Surrogate-model predictions for materials that may not exist.

[ML-DFT-r2SCAN] amorphous W–Ti–Si (50 at.% W, 13 at.% Ti and 37 at.% Si) (remark: a learned potential made the glass): formation energy = -0.05 eV atom⁻¹
[ML-r²SCAN+rVV10] amorphous Hf–Ge–Te–Se (14 at.% Hf, 9 at.% Ge, 31 at.% Te and 46 at.% Se) (remark: a learned potential made the glass): formation energy = -0.38 eV atom⁻¹